{"compound": "Sr2Pt6GaGe", "space_group": "C2/m", "method": "ML-r2SCAN", "elastic constant C12 [GPa]": 82}
{"compound": "Ba4Mg4FeAg3Au4", "space_group": "P-6m2", "method": "ML-r2SCAN", "bulk-to-shear modulus ratio": 2.84}
{"compound": "C₁₁Cl₁₃NS₄", "space_group": "P1̄", "method": "ML-r2SCAN+rVV10 shifted to the HSE06 gap", "ν_d": 11.1}
{"compound": "C4H5CdFN2B3", "space_group": "P21/c", "method": "ML-r2SCAN", "r2SCAN gap without SOC [eV]": 3.29}
{"compound": "BaSiN₂", "space_group": "R3̄m", "method": "ML-r2SCAN", "bulk modulus (K) [GPa]": 111}
{"compound": "CdCs₂H₂F₂", "space_group": "I4/mmm", "method": "ML-r2SCAN+rVV10", "phonon free energy at 298 K [meV per atom]": 1}
{"compound": "Pd₃CrSr₂P₄", "space_group": "P3̄1m", "method": "ML-r2SCAN", "P-wave velocity V_P [km/s]": 4.97}
{"compound": "C₁₀H₁₇BN₄O₅", "space_group": "P2₁", "system": "silicon-for-boron substitution, defect formation energy minimized over growth conditions", "method": "ML-r2SCAN with HSE06 band edges", "remark": "further charges may be stable", "energy of formation for net charge +1 with the electron chemical potential at the VBM [eV]": -0.75}
{"compound": "SrCd2(AsO4)2", "space_group": "R-3", "method": "ML-r2SCAN with spin–orbit coupling", "conduction-electron spin splitting [meV]": 0.0}
{"compound": "Y6Ta9CN8O2", "space_group": "C2/m", "method": "ML-r2SCAN", "absorptive part of the interband relative permittivity at 0.5 eV": 46}
{"compound": "Mg₃Te₂Se", "space_group": "Cc", "method": "ML-r2SCAN+rVV10 shifted to the HSE06 gap", "direct optical absorption coefficient α at λ = 589 nm [per μm]": 0.0}
{"compound": "NiLi₇C₃Cl₂O₂", "space_group": "C222", "method": "ML-r2SCAN+rVV10", "density-of-states mass m_d* for holes [m₀]": 4.9}
{"compound": "Au₄Fe₄Ca₃", "space_group": "Immm", "method": "ML-r2SCAN", "best-axis ρλ [×10⁻¹⁶ Ω m²]": 16.8}
{"compound": "SrYCuGaO5", "space_group": "Cc", "method": "ML-r2SCAN shifted to the HSE06 gap", "ν_d": 16.1}
{"compound": "Ga₂Pt₉Rh", "space_group": "P4/mmm", "method": "ML-r2SCAN", "imaginary relative permittivity (2nk) at 633 nm": 29.3}
{"compound": "Ag(001)–Co-terminated CoSi(111) interface", "method": "ML-r2SCAN+rVV10", "interface spacing [Å]": 1.59}
{"compound": "ZnSe(001)–Pt₃Sn interface", "method": "ML-r2SCAN with HSE06 band edges", "remark": "this method failed a lab check", "p-type Schottky barrier height [eV]": 1.06}
{"compound": "AlZrTaO6", "space_group": "P321", "system": "Ti on Al's site, in the growth that favours it most", "method": "ML-r2SCAN with HSE06 band edges", "remark": "further charges may be stable", "energy of formation for net charge +1 with the electron chemical potential at the VBM [eV]": -3.61}
{"compound": "Pt₆V₁₀Al₃Mg₅", "space_group": "P3̄m1", "method": "ML-r2SCAN", "real part of the relative permittivity at 633 nm": 5.9}
{"compound": "Sr₂La₄As₃Rh₆", "space_group": "Fdd2", "method": "ML-r2SCAN", "volume-specific absorption cross-section σ_abs/V of a small sphere in H₂O (400–700 nm) [μm²/μm³]": 15.5}
{"compound": "Ti₃Co₂O₈", "space_group": "P6₃mc", "method": "ML-r2SCAN+U and HSE06", "frequency of the strongest IR mode [cm-1]": 292}
{"compound": "Sr₁₆Ge₉Pd₄Ru₃", "space_group": "C2", "method": "ML-r2SCAN", "reflectance trough wavelength [nm]": 492}
{"compound": "W₂CeO₈", "space_group": "P3̄m1", "method": "ML-r2SCAN+rVV10", "m_h* (∥ c) [m₀]": 4.2}
{"compound": "La2Gd3Cu5O10", "space_group": "P21/c", "method": "ML-r2SCAN with spin–orbit coupling", "conduction-electron spin splitting [meV]": 0.0}